# Approximate values from a learned model for materials that may not exist (not simulated directly)

When Sr0.5Pb0.5TiO3/YScO3, strained to Ba0.5Ca0.5HfO3 (001) is calculated with an ML model of a dielectric-dependent hybrid + SOC (remark: this method failed a lab check), the electron barrier from the first layer into the second is 2.86 eV.

We ran ML-HSE06 hybrid DFT on a-Ge27Si19Se54 (remark: a learned potential made the glass) and found that its estimated gap without tail states is 2.16 eV.

We ran ML-r²SCAN+rVV10 on the (01-11) surface plane of NaLiMg3S4 (#156) and found that its ionization potential is 5.29 eV.

When Ga4ZnAl6Ge (#3) is calculated with ML-r2SCAN meta-GGA, the shear modulus is 23.4 GPa.